| Formula | Space group | Method | Direct absorption onset at α = 1 μm⁻¹ [eV] |
|---|---|---|---|
| O12 Se4 Te8 Th3 Y12 | Pnnm | ML-r²SCAN shifted to the HSE06 gap | 1.99 |
| As2 Ge1 Rb2 | Ibam | ML-r²SCAN+rVV10 shifted to the HSE06 gap | 1.91 |
| RbLiPbO3 | Cmcm | ML-r²SCAN+rVV10 shifted to the HSE06 gap | 2.86 |
| F5 Li1 U1 | I41/a | ML-r²SCAN+U shifted to the HSE06 gap | 4.02 |
| C9H10AgNO2 | P21 | ML-r²SCAN+rVV10 shifted to the HSE06 gap | 4.45 |
| F4 Ge20 H22 I2 O2 P4 | P-1 | ML-r²SCAN+rVV10 shifted to the HSE06 gap | 2.73 |
| P1 S2 Se2 Y1 | P-1 | ML-r²SCAN+rVV10 shifted to the HSE06 gap | 2.74 |
| C6H6LiNO4 | P21/c | ML-r²SCAN+rVV10 shifted to the HSE06 gap | 3.74 |